Surrogate-model predictions for known or invented materials (not calculations).

Ba$_6$Fe$_4$TeWO$_{18}$ (space group No. 1) was studied in ML-r2SCAN+U, where its highest phonon frequency equals 798 cm-1.